Rough figures, taken from calculations and perturbed at random

approximate HSE06 predicts that one Si atom in place of a host As atom next to the Si-on-B substitution in zinc-blende BAs has a binding energy (positive if they attract) (Si_As(-1) + Si_B(+1) → Si_As–Si_B(0)) of 0.99 eV.